Output of a DFT surrogate for materials that may not exist.

Calculations on Co2Ir5Ge (space group Amm2) with ML-r2SCAN yield a predicted E_g of 0.00 eV. With ML-r2SCAN, we obtain for Y₄₂V₂Sn₁₅Pd₁₆ (space group #189) a predicted E_g of 0.00 eV.